Predictions of a model fitted to DFT for materials that may not exist:

At the ML-r2SCAN meta-GGA level, hexagonal Ca2Co4Os7 (No. 194) shows a 633 nm reflectance of 63.2 %.
At the ML-r2SCAN+rVV10 level, hexagonal K3As (tripotassium arsenide) (No. 194) shows a hole effective mass m_h* in the (001) plane of 4.2 m0.